# Estimates from a network trained on simulations for real and hypothetical materials

We ran ML-r²SCAN on a Ru3W gate electrode on amorphous ZrO2, with 2 interfacial O atoms per nm² (remark: a learned potential made the glass; this method failed a lab check) and found that its effective metal work function is 4.44 eV.
We ran ML-r²SCAN on crystalline MoTi on amorphous HfSiO4 (remark: a learned potential made the glass; this method failed a lab check) and found that its effective metal work function is 4.10 eV.
We ran ML-r²SCAN on a crystalline Nb3ZrN4 gate electrode on amorphous ZrO2, with 7 interfacial O atoms per nm² (remark: a learned potential made the glass; this method failed a lab check) and found that its effective metal work function is 4.73 eV.
When a crystalline VC gate electrode on amorphous HfO2, with 7 interfacial O atoms per nm² is calculated with ML-r²SCAN (remark: a learned potential made the glass; this method failed a lab check), the effective metal work function is 4.42 eV.
We ran ML-r²SCAN on a Ti3Ta gate electrode on amorphous ZrO2, with 2 interfacial O atoms per nm² (remark: a learned potential made the glass; this method failed a lab check) and found that its effective metal work function is 3.69 eV.
We ran ML-r²SCAN on largely disordered NiTa on amorphous HfO2 with 2 O/nm² between them (remark: a learned potential made the glass; this method failed a lab check) and found that its effective metal work function is 4.03 eV.
We ran ML-r²SCAN on a crystalline NiOs gate electrode on amorphous HfO2 (remark: a learned potential made the glass; this method failed a lab check) and found that its effective metal work function is 4.65 eV.
When a crystalline Os gate electrode on amorphous ZrO2 is calculated with ML-r²SCAN (remark: a learned potential made the glass; this method failed a lab check), the effective metal work function is 4.56 eV.
When a crystalline W3IrC4 gate electrode on amorphous HfO2 is calculated with ML-r²SCAN (remark: a learned potential made the glass; this method failed a lab check), the effective metal work function is 4.33 eV.
When OsTa on amorphous HfO2 is calculated with ML-r²SCAN (remark: a learned potential made the glass; this method failed a lab check), the effective metal work function is 3.91 eV.
We ran ML-r²SCAN on a crystalline NbPt gate electrode on amorphous ZrO2 (remark: a learned potential made the glass; this method failed a lab check) and found that its effective metal work function is 4.08 eV.
When a Sn3Te gate electrode on amorphous Al2O3 is calculated with ML-r²SCAN (remark: a learned potential made the glass; this method failed a lab check), the effective metal work function is 4.27 eV.
When a HfV gate electrode on amorphous HfO2, with 4.5 interfacial O atoms per nm² is calculated with ML-r²SCAN (remark: a learned potential made the glass; this method failed a lab check), the effective metal work function is 3.55 eV.
We ran ML-r²SCAN on BaGa on amorphous ZrO2 (remark: a learned potential made the glass; this method failed a lab check) and found that its effective metal work function is 3.53 eV.
When a TaRu gate electrode on amorphous HfO2 is calculated with ML-r²SCAN (remark: a learned potential made the glass; this method failed a lab check), the effective metal work function is 3.94 eV.
When a BeRu gate electrode on amorphous Al2O3 is calculated with ML-r²SCAN (remark: a learned potential made the glass; this method failed a lab check), the effective metal work function is 4.24 eV.